| Crystal | Symmetry | Method | Birefringence δ |
|---|---|---|---|
| TiOs$_3$Pb$_4$O$_{12}$ | Pc, monoclinic | ML-HSE06, of the electrons alone, at long wavelengths | 0.338 |
| MnCs$_2$Cl$_6$ | Fm$\bar{3}$m, cubic | ML-r2SCAN and r2SCAN+rVV10 | 0.002 |
| Sn$_2$ZnBeAs$_4$ | I$\bar{4}$, tetragonal | ML-r2SCAN and r2SCAN+rVV10 | 0.042 |
| Al$_2$Si$_4$CN$_6$ | P2$_1$/c, monoclinic | ML-r²SCAN | 0.036 |
| Ce2SF4 | R-3m | ML-HSE06 | 0.025 |
| ScNbO$_4$ (scandium niobate) | Pnc2, orthorhombic | ML-r²SCAN | 0.144 |
| Eu$_2$SiSe$_4$ | P2$_1$/m, monoclinic | ML-r2SCAN and r2SCAN+rVV10 | 0.098 |
| Sn$_3$Na$_{12}$P$_2$Se$_{17}$ | C222, orthorhombic | ML-r2SCAN and r2SCAN+rVV10 | 0.089 |